Surrogate-model predictions

| Crystal | Theory | Remark | W$_{sep}$ [J/m2] |
|---|---|---|---|
| P6$_{3}$/mmc Ti$_{2}$AlN (0001) on a P4/mmm CoPt (001) substrate | ML-estimated r2SCAN+rVV10 | - | 5.66 |
| I4/mcm Co$_{2}$B (110) on a R$\bar{3}$m Sr$_{2}$NI (10$\bar{1}$4) substrate | ML-estimated r2SCAN+rVV10 | this method failed a lab check: work of separation | 1.42 |
| P4/nmm BaHfN$_{2}$ (001) on a Pnnm FeP$_{2}$ (101) substrate | ML-estimated r2SCAN+rVV10 | - | 1.18 |
| I4/mmm TiGa$_{3}$ (112) on a P2$_{1}$/m In$_{6}$S$_{7}$ (001) substrate | ML-estimated r2SCAN+rVV10 | this method failed a lab check: work of separation | 1.03 |
| Pnma SrCaGe (001) on a P3$_{1}$21 AlPO$_{4}$ (0001) substrate | ML-estimated r2SCAN+rVV10 | - | 2.19 |
| P$\bar{3}$m1 Rb$_{2}$PtC$_{2}$ (11$\bar{2}$0) on a Pnma BaI$_{2}$ (001) substrate | ML-estimated r2SCAN+rVV10 | - | 0.86 |
| P6/mmm YSi2(11-20) on P-3m1 La2O3(0001) | ML-estimated r2SCAN+rVV10 | this method failed a lab check: work of separation | 1.28 |
| Cmce Bi2TeO6(010) on R-3m RbLaO2(10-14) | ML-estimated r2SCAN+rVV10 | - | 1.25 |